# Properties predicted by machine learning for possibly hypothetical materials

At the ML-r2SCAN meta-GGA level, tetragonal SrPt<sub>2</sub>P<sub>4</sub> (space group I4/mmm) shows a CIELAB lightness L* of 68.3.
At the ML-r2SCAN+rVV10 level, orthorhombic Ga<sub>4</sub>NiSb<sub>3</sub> (space group Pca2<sub>1</sub>) shows a CIELAB lightness L* of 81.5.
At the ML-r2SCAN+rVV10 level, La10Ga5Br4 (space group I4/mcm) shows a CIELAB lightness L* of 75.8.
At the ML-r2SCAN meta-GGA level, Y12Th2Ni3Ir9 (space group Imma) shows a CIELAB lightness L* of 75.8.
At the ML-r2SCAN+rVV10 level, tetragonal SrInP (space group P4/nmm) shows a CIELAB lightness L* of 63.8.
According to ML-r2SCAN meta-GGA, orthorhombic Sr<sub>6</sub>Ag<sub>5</sub>Ga (space group Immm) has a CIELAB lightness L* of 70.0.
According to ML-r2SCAN meta-GGA, tetragonal Mg<sub>2</sub>TiAl (space group P4mm) has a CIELAB lightness L* of 82.7.
According to ML-r2SCAN meta-GGA, rhombohedral Ca<sub>4</sub>Zn<sub>2</sub>Ga (space group R-3m) has a CIELAB lightness L* of 83.2.
At the ML-r2SCAN meta-GGA level, Sr3In12Co20Mo12 (space group Amm2) shows a CIELAB lightness L* of 79.7.
According to ML-r2SCAN+rVV10, Sc8RuAuSe2S4 (space group R3m) has a CIELAB lightness L* of 68.7.
At the ML-r2SCAN meta-GGA level, Sc3TiP4 (space group Cmmm) shows a CIELAB lightness L* of 70.7.
At the ML-r2SCAN meta-GGA level, triclinic Sc<sub>6</sub>NbSn<sub>11</sub>MoRh<sub>9</sub> (space group P-1) shows a CIELAB lightness L* of 76.0.
At the ML-r2SCAN meta-GGA level, Ba2AuW (space group P2221) shows a CIELAB lightness L* of 72.5.
According to ML-r2SCAN+rVV10, tetragonal C<sub>8</sub>H<sub>4</sub>CuSb<sub>4</sub>NiSe<sub>4</sub> (space group P4<sub>2</sub>/mmc) has a CIELAB lightness L* of 60.3.
At the ML-r2SCAN meta-GGA level, monoclinic Y<sub>4</sub>Ge<sub>7</sub>Mo<sub>6</sub>IrRh<sub>7</sub> (space group Pm) shows a CIELAB lightness L* of 78.4.
At the ML-r2SCAN meta-GGA level, orthorhombic Ba<sub>2</sub>NiPt (space group Amm2) shows a CIELAB lightness L* of 72.4.
At the ML-r2SCAN meta-GGA level, La12CoNi6 (space group Im-3) shows a CIELAB lightness L* of 81.1.
At the ML-r2SCAN meta-GGA level, orthorhombic TaFeNiB (space group Pmmm) shows a CIELAB lightness L* of 77.9.
At the ML-r2SCAN meta-GGA level, tetragonal ScMg<sub>4</sub>Ru<sub>5</sub> (space group P4/mmm) shows a CIELAB lightness L* of 74.2.
At the ML-r2SCAN meta-GGA level, cubic AgV<sub>4</sub>O<sub>8</sub> (space group F-43m) shows a CIELAB lightness L* of 47.2.
At the ML-r2SCAN meta-GGA level, hexagonal CaRh<sub>2</sub>Al<sub>9</sub> (space group P6/mmm) shows a CIELAB lightness L* of 82.0.
According to ML-r2SCAN meta-GGA, rhombohedral TaPd<sub>5</sub>Al<sub>4</sub> (space group R-3m) has a CIELAB lightness L* of 77.2.
According to ML-r2SCAN meta-GGA, monoclinic BGa<sub>3</sub>Sn (space group P2<sub>1</sub>/m) has a CIELAB lightness L* of 88.3.
At the ML-r2SCAN meta-GGA level, tetragonal Ti<sub>9</sub>Au<sub>2</sub>Al (space group P4/mmm) shows a CIELAB lightness L* of 79.9.
At the ML-r2SCAN meta-GGA level, hexagonal Ti<sub>4</sub>SnSiC<sub>2</sub> (space group P-6m2) shows a CIELAB lightness L* of 75.4.
According to ML-r2SCAN meta-GGA, hexagonal Na<sub>3</sub>Cu (space group P-6m2) has a CIELAB lightness L* of 92.3.
According to ML-r2SCAN meta-GGA, hexagonal Sc<sub>3</sub>Rh<sub>2</sub>CuAl<sub>3</sub> (space group P-62m) has a CIELAB lightness L* of 79.9.
At the ML-r2SCAN meta-GGA level, tetragonal Ta<sub>2</sub>Ga (space group I4/mmm) shows a CIELAB lightness L* of 77.8.
At the ML-r2SCAN meta-GGA level, tetragonal La<sub>2</sub>PtCu<sub>3</sub>Ge<sub>4</sub> (space group P-4m2) shows a CIELAB lightness L* of 77.4.
According to ML-r2SCAN meta-GGA, monoclinic Ga<sub>25</sub>Co<sub>12</sub>Ir<sub>3</sub>Pd<sub>2</sub>Au<sub>8</sub> (space group C2/m) has a CIELAB lightness L* of 77.5.
According to ML-r2SCAN meta-GGA, tetragonal LaY<sub>2</sub>HfAg<sub>2</sub>Ge<sub>2</sub> (space group P4mm) has a CIELAB lightness L* of 74.4.
According to ML-r2SCAN+rVV10, monoclinic Ba<sub>2</sub>In<sub>2</sub>Bi<sub>2</sub>Sb (space group C2/m) has a CIELAB lightness L* of 75.7.